# Surrogate-model predictions for materials that may not exist

ML-r²SCAN run on CaCoCu3 (Cmcm) finished: single-crystal elastic constant C11 = 148 GPa
ML-r²SCAN+rVV10 run on Ba2HfTe4 (P21/m) finished: single-crystal elastic constant C11 = 38 GPa
ML-r²SCAN run on Ba5Si4 (C2/m) finished: single-crystal elastic constant C11 = 57 GPa
ML-r²SCAN run on Nd2Pt15Ge2 (R-3m) finished: single-crystal elastic constant C11 = 287 GPa
ML-r²SCAN run on Mn3NiAs8C4 (Cmme) finished: single-crystal elastic constant C11 = 146 GPa
ML-r²SCAN+U run on Zn2SrAsO6 (C2/c) finished: single-crystal elastic constant C11 = 140 GPa
ML-r²SCAN run on Ti8Co3Pt12Au9 (Fmm2) finished: single-crystal elastic constant C11 = 295 GPa
ML-r²SCAN run on ScYS3 (P21/m) finished: single-crystal elastic constant C11 = 111 GPa
ML-r²SCAN run on TiFe2Pt3Au10 (Pm) finished: single-crystal elastic constant C11 = 228 GPa
ML-r²SCAN run on Ag5In (R32) finished: single-crystal elastic constant C11 = 136 GPa
ML-r²SCAN run on YIrPtSi2 (P4/nmm) finished: single-crystal elastic constant C11 = 288 GPa
ML-r²SCAN run on Lu5TaTi4PdPt2 (P1) finished: single-crystal elastic constant C11 = 153 GPa
ML-r²SCAN run on Ni6CuAl (P-6m2) finished: single-crystal elastic constant C11 = 324 GPa
ML-r²SCAN run on ThV3Sn2C2 (P3m1) finished: single-crystal elastic constant C11 = 204 GPa
ML-r²SCAN+rVV10 run on Al14H4Po12 (P-1) finished: single-crystal elastic constant C11 = 47 GPa
ML-r²SCAN+rVV10 run on Rb4Ga2Te5 (P-1) finished: single-crystal elastic constant C11 = 26 GPa
ML-r²SCAN+U run on Mn2SnO6 (P321) finished: single-crystal elastic constant C11 = 379 GPa
ML-r²SCAN run on Li3Ta3TeO12 (P-6m2) finished: single-crystal elastic constant C11 = 281 GPa
ML-r²SCAN run on TaTi10Al4Rh2Au2 (P-3m1) finished: single-crystal elastic constant C11 = 240 GPa
ML-r²SCAN run on LiZnGaF6 (R3m) finished: single-crystal elastic constant C11 = 136 GPa
ML-r²SCAN+rVV10 run on Rb4GeS4 (P-43n) finished: single-crystal elastic constant C11 = 36 GPa
ML-r²SCAN+rVV10 and r²SCAN run on Cd2Sn8Se3S6O (P21/c) finished: single-crystal elastic constant C11 = 53 GPa
ML-r²SCAN run on ordered IrGe0.5Si0.5 (Pmn21) finished: single-crystal elastic constant C11 = 316 GPa
ML-r²SCAN run on TlCu10Ag3SbSe13 (R3m) finished: single-crystal elastic constant C11 = 92 GPa
ML-r²SCAN run on Rb2SrF4 (Cmmm) finished: single-crystal elastic constant C11 = 57 GPa
ML-r²SCAN run on SrZr2Zn2In6Pb24 (P3m1) finished: single-crystal elastic constant C11 = 61 GPa
ML-r²SCAN+rVV10 run on ordered RbAl0.5In0.5Cl4O12 (P-1) finished: single-crystal elastic constant C11 = 40 GPa
ML-r²SCAN+rVV10 and r²SCAN run on AgInTeS (I212121) finished: single-crystal elastic constant C11 = 66 GPa
ML-r²SCAN+rVV10 run on FrPrCdSe3 (Cmcm) finished: single-crystal elastic constant C11 = 62 GPa
ML-r²SCAN run on GdBO2Se (Cmc21) finished: single-crystal elastic constant C11 = 140 GPa
ML-r²SCAN run on Mg2Al4Cu9Au2 (F-43m) finished: single-crystal elastic constant C11 = 187 GPa
ML-r²SCAN run on Sr3Ta2Ir2O12 (Cmmm) finished: single-crystal elastic constant C11 = 373 GPa